Approximate values from a learned model for possibly hypothetical materials (not calculations):

formula & theory & mass density [g/cm^3] \\
\hline
amorphous Sb26Te74 & an ML model of a learned potential & 6.1 \\